Estimates, from a fitted model

# ML-estimated elastic constant c44 [GPa]; ML-estimated formation enthalpy [eV/atom]
Mo0.4Ce0.6: 15.7, -0.04
SrNiGe3: 46.5, -0.48
Ti0.32V0.68: 31.7, -0.04
Pm1.8Dy0.2S3: 38.0, -2.35
Ga2CuO4: 83, -1.85
Fe3Au: 67, 0.08
Ca2.99Mg0.01Fe1.91Al0.09Si3O12: 82, -3.00
K2WCl6: 10.1, -1.63
ZnCoSe2: 27.1, -0.58
Gd0.94Er0.06: 22.6, -0.08
Nb0.7272Ta0.1818B2: 237, -0.71
Cu2MnGe: 69, -0.07
K2SnHgBrCl6: 8.0, -1.45
BNbV0.2Tb0.8: 70, -0.45
Na3SCl: 17.8, -1.57
K4PrHgP3: 12.1, -0.71
NaSr: 6.4, -0.02
Pd0.9377Ag0.029Ga0.3333: 75, -0.51
Co54Mn23Al18.4Pd4.6: 116, -0.28
HfP: 64, -1.44
B3Sb5.51Se1.49: 34.4, -0.04
P6_3/mmc MgPt2: 50, -0.60
YVSc: 28.9, -0.01
Ni0.1Sr0.9O: 53, -2.83
CoAl2S4: 35.9, -1.15
Ru(TeO4)2: 93, -1.04
ErNi2B2O: 75, -1.19
XeN2: 5.8, 0.31
Sc0.8Dy0.2Pb3: 21.3, -0.35
I4/m Rb5Sn19: 12.2, -0.20
MgTa2Pb3O9: 76, -2.37
RbCo3Br7: 4.31, -0.96